ML-r2SCAN with HSE06 band edges gives Y on Ba's site in Ba11Al14O32 (C2) (in the growth that favours it most) (remark: further charges may be stable) a formation energy with Fermi level in mid gap of -0.76 eV.
ML-r2SCAN+rVV10 predicts that amorphous Nb93Ga7 oxide (remark: a learned potential made the glass) has a Young's modulus of 64 GPa.
ML-r2SCAN on a learned potential's paths predicts that Ge_i diffusion in Zr4AlGe (P4/mcc) (path: the easiest) has a migration barrier of 1.04 eV.
ML-r2SCAN meta-GGA predicts that SnSCN (P-3m1) has a bulk modulus of 21.0 GPa.
ML-r2SCAN meta-GGA gives the (210) surface of (NH4)2RbInF6 (Fm-3m) an ionization energy of 7.79 eV.
an ML model of the study of adsorption in HSE06+D4 (starting from r2SCAN's structures) predicts that the (201) face of Ag2Au5Al (Pbam) has an adsorption energy of CO by HSE06+D4 of -0.56 eV.
ML-r2SCAN meta-GGA predicts that Ca3Zn2Ni2 (P-3m1) has a plasma frequency of 4.01 eV.
ML-HSEsol gives C6H8N10O10 (P-1) a formation energy of -0.15 eV per atom.
ML-r2SCAN with HSE06 band edges predicts that a ScNiGa2/ZnS(001) stack (remark: this method failed a lab check) has an electron barrier of 0.93 eV.
ML-r2SCAN+rVV10 with HSE06 band edges predicts that WSi2(001) (I4/mmm) on top of Po2N2Te(103) (I4/mmm) (remark: this method failed a lab check) has an electron barrier of -0.33 eV.
ML-r2SCAN+rVV10 predicts that Sr3In4AgBi7 (C2) has a formation energy of -0.40 eV per atom.
ML-RPBE predicts that the (001) face of Mn3Ag3O14 (I4/mmm) has an adsorption energy of N by RPBE of 1.99 eV.
ML-r2SCAN meta-GGA gives selenium in silver at 800 K a free energy of segregation to grain boundaries of -0.31 eV.
ML-r2SCAN+rVV10 with HSE06 band edges predicts that LaNi2(110) (Fd-3m) on top of AlGaN2(100) (Pmc21) [wurtzite (11-20)] (remark: this method failed a lab check) has an electron barrier of 1.86 eV.
ML-r2SCAN+rVV10 predicts that Ca2Ho3BiB2Se12 (Imm2) has a shear modulus of 22.2 GPa.
ML-r2SCAN+rVV10 with HSE06 band edges predicts that TaSi2(10-10) (P6422) on top of ZrSe2(0001) (P-3m1) (remark: this method failed a lab check) has an electron barrier of 0.18 eV.